Estimates, from a fitted model

For each compound: ML-estimated Debye characteristic temperature [K]; ML-estimated melting temperature [kelvin]; ML-estimated bulk modulus B [gigapascals]
Sr2Au2S, 191 1462 55
TmGa4Co, 340 1222 104
tetragonal Cs2CdO4 [I41/a], 186 916 33.9
Ga2Ag, 227 562 80
YPt3P, 228 1728 170
TiMn1.37Fe0.6, 448 1553 148
K4BeB3P5, 284 1056 26.2
SrK2HfS2Se2 [P3221], 215 1426 30.5
MgAs, 323 1315 54
Cs3PdF7, 172 810 23.9
RbLiEuTaO5, 337 1674 86
Ru0.8Hf0.2, 354 2276 251
Dy3CuRu3Pb2, 226 1494 107
CaCeO3 [Pnma], 455 2204 119
NaC3F13, 203 202 7.2
Y3Si5N9S, 636 2199 156
YMg0.1Mn2.89Zn15.24In3.77, 305 1018 80
Sr2CeSi5C3, 424 1701 89
BaBi2Pd, 169 1192 54
Y0.99Ce0.01TaO4, 460 2285 172
TaNbTe, 220 1992 73
GdSiAu, 262 1776 100
Sr4Eu3Fe6Si2Ge6, 260 1408 56
LaRh0.01Ni0.99C2, 460 1816 134
Ag2BaS3, 198 1136 46.1
MgBiAu, 164 896 65
V5Se4, 331 1751 85
CdNi3C0.92Si0.08, 332 1350 174
Tb0.49Sc0.51 [Fm-3m], 218 1530 46.4
BaFe2Mg2, 226 925 39.0
Ir0.8232Mg0.0168Ru0.06Os0.1, 402 2497 341
Al2W3C, 287 2097 258